Estimated by a model fitted to DFT

A scandium atom occupying a gallium site next to a V_O vacancy in monoclinic Ga2O3 was studied in estimated HSE06, where its pair binding energy (Sc_Ga(0) + v_O(0) → Sc_Ga–v_O(0)) equals -0.17 eV.